# Surrogate-model predictions for materials that may not exist

amorphous Ge22As23Se55 / an ML model of a learned potential / density 4.18 g/cm³
As₃₈Te₈Se₅₄ glass (at.%) / ML-r2SCAN+D3 (remark: a learned potential made the glass) / predicted gap without tail states 1.56 eV
La₀.₄₈Si₀.₂₆Al₀.₂₆O₀.₆₈N₀.₆₃ glass / ML-r²SCAN (remark: a learned potential made the glass) / static dielectric constant 18.9
R-3c Ga2O3(01-12) on P42/mnm GeO2(100) / ML-r2SCAN+rVV10 (remark: this method failed a lab check) / work of separation 1.63 J/m²
GaSiSe3 (space group C2/m) / ML-r²SCAN / energy of formation -0.53 eV/atom
(Ta₂O₅)₀.₄₁₆(SiO₂)₀.₄(Al₂O₃)₀.₁₈₄ glass / an ML model of a learned potential / density 4.89 g/cm³
Sb(0001) on LiCl(001) (rock salt structure) / ML-r2SCAN+rVV10 (remark: this method failed a lab check) / work of separation 0.20 J/m²
(La₂O₃)₀.₈₈₇(SrO)₀.₁₁₃ glass / ML-r2SCAN with HSE06's shift (remark: a learned potential made the glass; this method failed a lab check) / predicted Tauc gap 4.79 eV
Mo₃Os contact to Ge(111) / ML-r²SCAN / interface energy 1.11 J/m²
a-Bi₀.₉Al₀.₁O₀.₂₇₃N₀.₈₁₈ / ML-r2SCAN+rVV10 (remark: a learned potential made the glass) / formation energy -0.43 eV/atom
Ni(001) on ZnTiO3(10−14) (ilmenite structure) / ML-r2SCAN+rVV10 with HSE06 band edges / electron barrier 1.45 eV
monoclinic Ga₅Si₂As₅Se₄ (space group C2, #5), at 300 K / ML-r2SCAN+rVV10 / isotopically pure lattice thermal conductivity 9.7 W/(m K)
Y2Ni4GaSi3 (space group P-4m2), (111) surface / an ML model of the study of adsorption in HSE06 (starting from r2SCAN's structures) / adsorption energy of OH by HSE06 -1.27 eV
SrIn2O4 (space group Pnma), Mg on In's site, in the growth that favours it most / ML-r2SCAN with HSE06 band edges (remark: further charges may be stable) / formation energy with Fermi level in mid gap 0.84 eV
orthorhombic Sr₃SnSe₂S₂O (space group C222, #21) / ML-HSE06 / electronic permittivity 4.86
trigonal Sr₂ScS₃ (space group P-3m1, #164) / ML-optB86b-vdW / energy of formation -2.16 eV/atom
a-Zr₀.₉Dy₀.₁O₁.₉₅ in contact with GaN / ML-r2SCAN with hybrid band edges (remark: a learned potential made the glass; this method failed a lab check; 4f levels left out) / electron barrier 1.33 eV
tetragonal CaMg₄Te₅ (space group P4/mmm, #123) / ML-r²SCAN / energy of formation -1.12 eV/atom
amorphous Ta54Hf38La8 oxide / ML-r²SCAN (remark: a learned potential made the glass) / static dielectric constant 18.9
Sb(0001) on CaF₂(110) / ML-r2SCAN+rVV10 (remark: this method failed a lab check) / work of separation 0.24 J/m²
tetragonal BaGd₂NiSe₅ (space group I4/mcm, #140) / ML-HSE06 / predicted band gap 0.85 eV
orthorhombic TlZnScS₃ (space group Cmcm, #63), thallium-on-sulfur antisite / ML-HSE06 (remark: further charges may be stable) / transition level above valence band (+1/0) 1.83 eV
NiV4O4F6 (space group P1) / ML-r2SCAN+U / hole mass 9.1 m_e
Sr2CoPN (space group P21/m), P and N on each other's sites, charge: 0 / ML-r²SCAN / energy to exchange two nearby atoms 2.65 eV